Estimates for ideal, clean interfaces

| Formula | Functional | Remark | Work of separation [J/m²] |
|---|---|---|---|
| Au(001) deposited on La-terminated La2SiO5(010) | ML-estimated r²SCAN+rVV10 | this method failed a lab check: a work of adhesion's change between two substrates | 0.82 |
| P63/mmc MnAs(10-10) on Pm-3n W(100) | ML-estimated r²SCAN+rVV10 | - | 3.15 |
| cubic SrMg(110) on orthorhombic SrNbO3(010) | ML-estimated r²SCAN+rVV10 | - | 1.38 |
| cubic Mo3Si(100) on cubic YPd3(111) | ML-estimated r²SCAN+rVV10 | - | 3.38 |